# Machine-learning estimates for real and hypothetical materials (not first-principles results)

| formula | symmetry | functional | remark | result |
|---|---|---|---|---|
| non-crystalline S₄₂Te₃₈Sb₂₀ | - | ML-r²SCAN with HSE06's shift | a learned potential made the glass; this method failed a lab check | predicted Tauc gap 0.80 eV |
| Al₃CuGe₃Sc₄Zn | P6̄2m, hexagonal | ML-DFT (r2SCAN) | - | formation enthalpy -0.66 eV/atom |